Estimates from a network trained on simulations (not simulated directly).

tetragonal PtCu4La2Sb3 [P-4m2, tetragonal] by ML-r2SCAN (remark: probably metallic, and in good metals electrons carry most of the heat) -> κ_min 0.565 W m-1 K-1
triclinic C10H10Br2Pd2N2 [P-1, triclinic] by ML-r²SCAN+rVV10 -> κ_min 0.613 W m-1 K-1
monoclinic UCaPb2O6 [P21/c, monoclinic] by ML-r2SCAN -> κ_min 0.716 W m-1 K-1
orthorhombic Ga3Ba4Si [Pmm2, orthorhombic] by ML-r2SCAN (remark: probably metallic, and in good metals electrons carry most of the heat) -> κ_min 0.345 W m-1 K-1
CrV2GaCo [P4/mmm] by ML-r2SCAN (remark: probably metallic, and in good metals electrons carry most of the heat) -> κ_min 1.35 W m-1 K-1
Tm6GeGa [P4/mmm] by ML-r2SCAN (remark: probably metallic, and in good metals electrons carry most of the heat) -> κ_min 0.477 W m-1 K-1
orthorhombic Ta6V2Si3Ru2 [C222, orthorhombic] by ML-r2SCAN (remark: probably metallic, and in good metals electrons carry most of the heat) -> κ_min 1.06 W m-1 K-1
tetragonal GaPt5Zr [P4/mmm, tetragonal] by ML-r2SCAN (remark: probably metallic, and in good metals electrons carry most of the heat) -> κ_min 0.784 W m-1 K-1
monoclinic Cd3V8Ta4F60 [P21, monoclinic] by ML-r2SCAN -> κ_min 0.664 W m-1 K-1
tetragonal RhMoVTi [P4mm, tetragonal] by ML-r2SCAN (remark: probably metallic, and in good metals electrons carry most of the heat) -> κ_min 1.12 W m-1 K-1
monoclinic RhLa2SrO6 [P21/c, monoclinic] by ML-r2SCAN -> κ_min 1.00 W m-1 K-1
monoclinic RuTaFeO6 [Pc, monoclinic] by ML-r²SCAN+U -> κ_min 1.62 W m-1 K-1
GaN3 [C2/m] by ML-r2SCAN -> κ_min 0.660 W m-1 K-1
orthorhombic GaMg4Ca [Pmma, orthorhombic] by ML-r2SCAN (remark: probably metallic, and in good metals electrons carry most of the heat) -> κ_min 0.780 W m-1 K-1
tetragonal Ni11Sb [P4/nmm, tetragonal] by ML-r2SCAN (remark: probably metallic, and in good metals electrons carry most of the heat) -> κ_min 1.30 W m-1 K-1
monoclinic FrZnLi2S2O6Cl [P2/c, monoclinic] by ML-r2SCAN -> κ_min 0.636 W m-1 K-1
monoclinic P14H12ClCoN11 [P21, monoclinic] by ML-r²SCAN+rVV10 -> κ_min 0.95 W m-1 K-1
Ho6Ir2Co [Immm] by ML-r2SCAN (remark: probably metallic, and in good metals electrons carry most of the heat) -> κ_min 0.431 W m-1 K-1
orthorhombic FeSrSi2O6 [Pbcm, orthorhombic] by ML-r²SCAN+U -> κ_min 1.34 W m-1 K-1
tetragonal AlAuZrSc [P4mm, tetragonal] by ML-r2SCAN (remark: probably metallic, and in good metals electrons carry most of the heat) -> κ_min 0.684 W m-1 K-1
trigonal SnLi2F6 [P-3m1, trigonal] by ML-r2SCAN -> κ_min 1.14 W m-1 K-1
trigonal Sc5AgS10 [P-31m, trigonal] by ML-r2SCAN (remark: probably metallic, and in good metals electrons carry most of the heat) -> κ_min 0.684 W m-1 K-1
CrRhO3 [P21/c] by ML-r²SCAN+U -> κ_min 1.87 W m-1 K-1
hexagonal SnNbLaC [P63mc, hexagonal] by ML-r2SCAN (remark: probably metallic, and in good metals electrons carry most of the heat) -> κ_min 0.758 W m-1 K-1